Calculated results with some random noise added

Crystal  System  Method  Result
3C-carborundum  oxygen–phosphorus defect pair (O_{C}–P_{Si})  approximate hybrid DFT (HSE06)  binding energy Eb for n-type limit, EF = Ec (> 0 is attractive) 0.74 eV
monoclinic gallium sesquioxide  magnesium–nitrogen defect pair (Mg_{Ga}–N_{O})  approximate hybrid DFT (HSE06)  binding energy Eb for EF = Ev + Eg/2 (> 0 is attractive) -0.55 eV